Estimates from a network trained on simulations for materials that may not exist (not simulated directly).

ML-DFT-r2SCAN run on amorphous SiO2/HfO2 stack with an oxide layer whose cations are 75% promethium and 25% scandium (remark: a learned potential made the glass; this method failed a lab check; the HfO2 is largely crystalline) finished: ΔVT = -0.469 V
ML-DFT-r2SCAN run on tetragonal Sc2Ni2Pd2AuAl [P-4m2, No. 115] finished: E_form = -0.68 eV/atom
ML-DFT-r2SCAN run on HfZrAu [I4mm] finished: plasma energy = 3.59 eV
ML-DFT-r2SCAN run on cubic strontium platinum phosphide (SrPt6P2) [Pa-3, No. 205], (111) slab finished: E_surf = 1.25 J/m²
ML-r2SCAN with HSE06 band edges run on TaPt3/3C-SiC(001) interface (remark: this method failed a lab check) finished: Schottky barrier Φn = 0.76 eV
ML-r2SCAN+rVV10 run on melt-quenched amorphous (CaO)0.87(Nb2O5)0.13 (remark: a learned potential made the glass) finished: ΔE_form = -3.12 eV/atom
ML-DFT-r2SCAN run on monoclinic RbReO3S [P21/c, No. 14] finished: estimated bandgap energy = 3.31 eV
ML-r2SCAN+rVV10 run on monoclinic MnGeO4 [P2, No. 3] finished: estimated bandgap energy = 1.32 eV
ML-r2SCAN+rVV10 run on Y6InP2Se3 [C2/m] finished: estimated bandgap energy = 0.00 eV
ML-DFT-r2SCAN run on monoclinic RaSbO2N [P21/c, No. 14] finished: E_form = -1.49 eV/atom
ML-DFT-r2SCAN run on tetragonal SrMg6Ti6Hg3O22 (100) surface [I-4, No. 82] finished: ionization potential = 6.21 eV
ML-r2SCAN+rVV10 run on Cs2TcI5Br [I4mm] finished: estimated bandgap energy = 1.21 eV
ML-PBEsol+U run on orthorhombic magnesium strontium oxide (Mg2SrO3) [Immm, No. 71] (remark: without LO-TO splitting) finished: highest-frequency Γ mode without LO–TO splitting = 582 cm⁻¹
ML-DFT-HSE06 run on tetragonal indium tungsten oxide (In2WO6) [P42/mnm, No. 136], (100) slab, from the bulk band edges finished: ionization potential = 8.97 eV
ML-DFT-r2SCAN run on triclinic ruthenium iridium oxide (RuIrO3) [P-1, No. 2], (001) slab finished: E_surf = 1.33 J/m²
ML-r2SCAN+rVV10 run on cubic lanthanum gallium arsenide (La3GaAs4) [P-43m, No. 215], neutral lanthanum vacancy defect, lanthanum chemical potential at its upper limit finished: energy of formation = 5.79 eV
ML-DFT-r2SCAN run on tetragonal Zr3Ta6Mn4AlFe8 [P4/mmm, No. 123] finished: G = 108 GPa
ML-DFT-r2SCAN run on Gd3Ag2In7 [R-3m] (remark: without LO-TO splitting) finished: highest-frequency Γ mode without LO–TO splitting = 181 cm⁻¹
ML-DFT-r2SCAN run on Na in Au at 600 K finished: GB segregation free energy = -0.24 eV
ML-DFT-r2SCAN run on FrZnB3O6 [Pbcn] finished: ion-clamped dielectric constant = 2.58
ML-DFT-r2SCAN run on Ru2B3/4H-SiC(0001) interface finished: specific interface energy γi = 1.21 J/m²
ML-DFT-r2SCAN run on CaYAgSe2S [Cmcm] (remark: without LO-TO splitting) finished: highest-frequency Γ mode without LO–TO splitting = 257 cm⁻¹
ML-DFT-HSE06 run on tetragonal magnesium manganese telluride (Mg4MnTe5) [I-4, No. 82] finished: estimated bandgap energy = 3.22 eV
ML-DFT-r2SCAN run on orthorhombic CsLa5TeP2O19 [Pmn21, No. 31] finished: E_form = -2.93 eV/atom